Properties predicted by machine learning for real and hypothetical materials (not calculations).

## Be2CaN2 in I4/mcm, #140
ML-r2SCAN results
second-order elastic constant C44: 45.4 GPa